Surrogate-model predictions for possibly hypothetical materials:

Crystal & Symmetry & Case & Theory & Migration barrier [eV] \\
\hline
Rb$_2$PbHgF$_6$ & #225 & Hg diffusion via vacancies, ion charge: 1, path: the easiest & ML-HSE06 on a learned potential's paths & 1.09 \\
Mg$_2$NiIr$_5$B$_2$ & #127 & B diffusion via vacancies, path: the easiest & ML-r2SCAN on a learned potential's paths & 2.60 \\